At the ML-r²SCAN+rVV10 with HSE06 band edges level, Zn(0001) on TiO2(001) (anatase structure) shows an electron barrier height of 0.09 eV.

At the ML-r²SCAN+rVV10 with HSE06 band edges level, Pt(001) on CuAlO2(01−12) (delafossite structure) shows an electron barrier height of 2.23 eV.

At the ML-r²SCAN+rVV10 with HSE06 band edges level, CuAu(101)/MgF₂(110) shows an electron barrier height of 3.19 eV.

At the ML-r²SCAN+rVV10 with HSE06 band edges level, NiAl(110) on TiO2(101) (anatase structure) shows an electron barrier height of 0.10 eV.

According to ML-r²SCAN+rVV10 with HSE06 band edges, Ni(111)/LaAlO₃(101̄0) has an electron barrier height of 2.02 eV.

According to ML-r²SCAN+rVV10 with HSE06 band edges, W(110)/KBr(001) has an electron barrier height of 1.99 eV.

According to ML-r²SCAN+rVV10 with HSE06 band edges, TiAl(101) on TiO2-ended BaTiO3(001) (cubic perovskite structure) has an electron barrier height of -0.14 eV.

According to ML-r²SCAN+rVV10 with HSE06 band edges, Ti(0001)/Y₂SiO₅(1̄11) has an electron barrier height of 1.91 eV.